Within ML-r2SCAN with HSE06 band edges, 3C-SiC(001) with a HfPt3 overlayer (remark: this method failed a lab check) is found to have an electron barrier of 0.7 eV.
GaAs(110) with a ScSe overlayer was studied in ML-r2SCAN with HSE06 band edges (remark: this method failed a lab check), where its electron barrier equals 0.7 eV.
Within ML-r2SCAN with HSE06 band edges, TaC on 4H-SiC(000-1) (remark: this method failed a lab check) is found to have an electron barrier of 0.2 eV.
BAs(001) with an Ag3Sb overlayer was studied in ML-r2SCAN with HSE06 band edges (remark: this method failed a lab check), where its electron barrier equals 1.4 eV.
α-Ga2O3(0001) with a V3Si overlayer was studied in ML-r2SCAN with HSE06 band edges (remark: this method failed a lab check), where its electron barrier equals 0.3 eV.
Within ML-r2SCAN with HSE06 band edges, diamond(110) with a ScPd2Ga overlayer (remark: this method failed a lab check) is found to have an electron barrier of 4.3 eV.
Within ML-r2SCAN with HSE06 band edges, AlN(0001) with an ErS overlayer (remark: this method failed a lab check; 4f levels left out) is found to have an electron barrier of 1.5 eV.
Within ML-r2SCAN with HSE06 band edges, AlN(000-1) with a C49-TiSi2 overlayer (remark: this method failed a lab check) is found to have an electron barrier of 2.3 eV.
SiGe(001) with a NbIr overlayer was studied in ML-r2SCAN with HSE06 band edges (remark: this method failed a lab check), where its electron barrier equals 0.6 eV.
NbO on InGaAs2(110) was studied in ML-r2SCAN with HSE06 band edges (remark: this method failed a lab check), where its electron barrier equals -0.1 eV.
Ga2AsSb(001) with a TaPd3 overlayer was studied in ML-r2SCAN with HSE06 band edges (remark: this method failed a lab check), where its electron barrier equals 0.2 eV.
Ta3Au on α-Ga2O3(0001) was studied in ML-r2SCAN with HSE06 band edges (remark: this method failed a lab check), where its electron barrier equals 0.2 eV.
Within ML-r2SCAN with HSE06 band edges, Ti on 4H-SiC(000-1) (remark: this method failed a lab check) is found to have an electron barrier of 0.7 eV.
La2Ni3 on InGaAs2(001) was studied in ML-r2SCAN with HSE06 band edges (remark: this method failed a lab check), where its electron barrier equals -0.4 eV.
Si(111) with a PtIn2 overlayer was studied in ML-r2SCAN with HSE06 band edges (remark: this method failed a lab check), where its electron barrier equals 0.7 eV.
Within ML-r2SCAN with HSE06 band edges, CdZnTe2(001) with an YCu5 overlayer (remark: this method failed a lab check) is found to have an electron barrier of 0.4 eV.
RhBi2 on ZnO(10-10) was studied in ML-r2SCAN with HSE06 band edges (remark: this method failed a lab check), where its electron barrier equals 0.1 eV.
Within ML-r2SCAN with HSE06 band edges, ZnTe(110) with a Mo2B overlayer (remark: this method failed a lab check) is found to have an electron barrier of 0.9 eV.
c-BN(110) with a ZrBi overlayer was studied in ML-r2SCAN with HSE06 band edges (remark: this method failed a lab check), where its electron barrier equals 2.8 eV.
Within ML-r2SCAN with HSE06 band edges, CdZnTe2(001) with a ZrNi3 overlayer (remark: this method failed a lab check) is found to have an electron barrier of 0.7 eV.
O-terminated diamond(001) with a Hf2Pd overlayer was studied in ML-r2SCAN with HSE06 band edges (remark: this method failed a lab check), where its electron barrier equals 2.9 eV.
Within ML-r2SCAN with HSE06 band edges, ZnO(10-10) with a Hf5Sn3 overlayer (remark: this method failed a lab check) is found to have an electron barrier of -0.3 eV.
IrGa on AlGaN2(000-1) was studied in ML-r2SCAN with HSE06 band edges (remark: this method failed a lab check), where its electron barrier equals 2.1 eV.
Within ML-r2SCAN with HSE06 band edges, ZnS(110) with a V3Pt overlayer (remark: this method failed a lab check) is found to have an electron barrier of 1.3 eV.
Within ML-r2SCAN with HSE06 band edges, YB2 on InAlAs2(110) (remark: this method failed a lab check) is found to have an electron barrier of 0.5 eV.
Nb3In on 6H-SiC(0001) was studied in ML-r2SCAN with HSE06 band edges (remark: this method failed a lab check), where its electron barrier equals 0.7 eV.
Hf2Cu on diamond(111) was studied in ML-r2SCAN with HSE06 band edges (remark: this method failed a lab check), where its electron barrier equals 4.1 eV.
BP(001) with a ZrNi2Si2 overlayer was studied in ML-r2SCAN with HSE06 band edges (remark: this method failed a lab check), where its electron barrier equals 1.2 eV.
Within ML-r2SCAN with HSE06 band edges, AlGaAs2(001) with a ZrRu overlayer (remark: this method failed a lab check) is found to have an electron barrier of 0.8 eV.
SiGe(001) with a VPt overlayer was studied in ML-r2SCAN with HSE06 band edges (remark: this method failed a lab check), where its electron barrier equals 0.8 eV.
3C-SiC(001) with a NiAs overlayer was studied in ML-r2SCAN with HSE06 band edges (remark: this method failed a lab check), where its electron barrier equals 0.6 eV.
InGaP2(110) with a TaIr overlayer was studied in ML-r2SCAN with HSE06 band edges (remark: this method failed a lab check), where its electron barrier equals 0.7 eV.